Estimates, from a fitted model

For each compound: ML-estimated melting point [K]; ML-estimated heat of formation [eV/atom]; ML-estimated bulk modulus K [GPa]; ML-estimated shear modulus [GPa]; ML-estimated thermal conductivity k [W/(cm K)]
cubic Br<sub>6</sub>CeCs<sub>3</sub> (Fm-3m) | 1000 -2.16 13.5 6.2 0.0054
CdEuS<sub>4</sub>Si | 1300 -1.37 46.4 22.0 0.0139
Ca<sub>5</sub>Co<sub>2</sub>O<sub>12</sub>Se<sub>2</sub> | 1600 -2.28 103 44.8 0.0205
F<sub>9</sub>ISn<sub>2</sub> | 610 -2.22 20.7 12.7 0.0137
CoRhGe | 1300 -0.35 197 72 0.080
Ca<sub>2</sub>Mg<sub>4</sub>Ru | 930 -0.11 42.6 25.0 0.238
Nb<sub>0.6656</sub>Ta<sub>0.1664</sub>B<sub>2</sub> | 3100 -0.69 278 214 0.65
B<sub>2</sub>S<sub>4</sub>Yb | 1300 -1.08 51 29.4 0.0328
N<sub>2</sub>Zr | 2400 -1.27 285 174 0.271
TeF<sub>3.2</sub>Br<sub>0.8</sub> | 440 -1.77 15.9 8.7 0.0079
CeGa | 1500 -0.65 57 31.0 0.051
Na2SnBr6 | 650 -1.28 13.0 6.0 0.0074
AgCsI<sub>2</sub> | 700 -1.07 13.6 5.5 0.00262
HLa | 1400 -0.58 51 28.7 0.273
Lu<sub>26</sub>Pd<sub>9</sub>Ru<sub>8</sub> | 1500 -0.65 100 34.8 0.174
HfLi<sub>8</sub>O<sub>6</sub> | 1600 -2.48 90 67 0.0438
As<sub>2</sub>Mg<sub>4</sub>O<sub>9</sub> | 1800 -2.48 102 61 0.052
cubic K<sub>0.98</sub>Rb<sub>0.02</sub>F (Fm-3m) | 1100 -2.95 31.4 16.2 0.0496
Ge<sub>2</sub>Lu<sub>2</sub>Se<sub>7</sub> | 1300 -1.08 41.7 20.2 0.0132
rhombohedral Si<sub>0.06</sub>B<sub>4.22</sub>C<sub>0.66</sub>N<sub>0.06</sub> (R-3m) | 2300 -0.12 205 146 0.418
Rb2NdCl5 | 950 -2.51 18.6 9.4 0.0072
EuMg<sub>4</sub>Y | 1000 -0.13 35.1 20.6 0.164
HoSe<sub>6</sub>Tl<sub>9</sub> | 920 -0.60 27.2 12.2 0.00428
Ca<sub>3</sub>Ir<sub>2</sub> | 1300 -0.31 73 27.1 0.190
Bi<sub>2</sub>O<sub>9</sub>Pb<sub>3</sub> | 1300 -1.07 103 45.2 0.0172
AuGd<sub>4</sub>Ni | 1200 -0.45 56 21.4 0.0380
F<sub>8</sub>FeSb | 600 -2.37 22.1 18.0 0.0267
Si<sub>0.32</sub>Ge<sub>0.68</sub> | 1200 -0.03 81 57 0.429
BrCl5 | 190 -0.14 6.7 4.10 0.0097
NY<sub>2</sub> | 2100 -1.31 95 49.8 0.183
Mn<sub>2</sub>Sr | 1200 0.09 45.3 23.2 0.0336
AgP<sub>2</sub>Te<sub>6</sub>Yb | 930 -0.40 28.8 12.7 0.0112